# Predictions of a model fitted to DFT for known or invented materials

Q: What does ML-r2SCAN give for Al<sub>5</sub>Y<sub>3</sub>Ba<sub>2</sub>Si<sub>5</sub> in P-6m2?
A: The interband ε2 (5 eV) is 8.07.

Task: estimate the ML-r2SCAN result for PuMg2 in I4/mmm.
Answer: interband ε2 (5 eV) 4.17

Q: What does ML-r2SCAN give for Os<sub>6</sub>BiGa<sub>4</sub>Th<sub>8</sub>Sr in P3m1?
A: The interband ε2 (5 eV) is 10.7.

Q: What does ML-r2SCAN give for V<sub>3</sub>HfP<sub>4</sub> in P3m1?
A: The interband ε2 (5 eV) is 10.7.

Task: estimate the ML-r2SCAN result for Al<sub>2</sub>Pd<sub>4</sub>TiSr in P4/mmm.
Answer: interband ε2 (5 eV) 6.38

Task: estimate the ML-r2SCAN result for Ba2Pd3P in R-3m.
Answer: interband ε2 (5 eV) 6.69

Task: estimate the ML-r2SCAN result for Pt<sub>6</sub>Zn<sub>10</sub>V<sub>8</sub>Al<sub>3</sub>La<sub>4</sub> in Pmm2.
Answer: interband ε2 (5 eV) 8.5

Q: What does ML-r2SCAN give for Co<sub>6</sub>W<sub>6</sub>Si in R-3m?
A: The interband ε2 (5 eV) is 12.9.